Estimates for ideal, clean interfaces

[ML-estimated r2SCAN+rVV10] Tc(0001)/LaCuOSe(101) interface (remark: this method failed a lab check: work of separation): ideal work of separation = 2 J/m2
[ML-estimated r2SCAN+rVV10] Sn(101)/K2S(110) interface (remark: this method failed a lab check: work of separation): ideal work of separation = 0.7 J/m2
[ML-estimated r2SCAN+rVV10] Fm-3m TbAs(100) on Fm-3m Rh(100): ideal work of separation = 3.2 J/m2
[ML-estimated r2SCAN+rVV10] Be2C(111)/Mg4Nb2O9(0001) interface: ideal work of separation = 1.6 J/m2